Machine-learning estimates, not calculations

compound; theory; remark; work of separation [J/m²]
Y2BiO2(001) (I4/mmm)/IrGe(001) (Pnma) interface; ML-estimated r2SCAN+rVV10; -; 2.7
Ag(100) (Fm-3m)/AgCu2PS4(110) (Pmn21) interface; ML-estimated r2SCAN+rVV10; this method failed a lab check: work of separation; 0.7
YPt2(100) (Fd-3m)/TaN(10-11) (P-6m2) interface; ML-estimated r2SCAN+rVV10; -; 3.6
TaNi3(001) (Pmmn)/Pd4S(001) (P-421c) interface; ML-estimated r2SCAN+rVV10; -; 4
Co2AlSi2(0001) (P-3m1)/AlAs(111)A (F-43m) interface; ML-estimated r2SCAN+rVV10; this method failed a lab check: work of separation; 1.7
YTaO4(−111) (M′-fergusonite type) covered by Sc(0001); ML-estimated r2SCAN+rVV10; this method failed a lab check: a work of adhesion's change between two substrates; 2.2
IrO2(110) (P42/mnm)/V3S(110) (I-42m) interface; ML-estimated r2SCAN+rVV10; -; 4.2
BaNbO3(110) (Pm-3m)/CdS(100) (F-43m) interface; ML-estimated r2SCAN+rVV10; this method failed a lab check: work of separation; 1.6
Fm-3m Ag(111) on Fm-3m Xe(100); ML-estimated r2SCAN+rVV10; this method failed a lab check: work of separation; 0.2
GdNbO4(110) (C2/c)/RbAlF4(100) (P4/mbm) interface; ML-estimated r2SCAN+rVV10; -; 1.1
Bi4Se3(0001) (R-3m)/TiW(100) (Fd-3m) [bcc (100)] interface; ML-estimated r2SCAN+rVV10; -; 3
TaSi2(0001) (P6422)/Zr2N2S(0001) (P63/mmc) interface; ML-estimated r2SCAN+rVV10; this method failed a lab check: work of separation; 2.1
MnSb(10-10) (P63/mmc)/ScRh3(100) (Pm-3m) interface; ML-estimated r2SCAN+rVV10; -; 3.2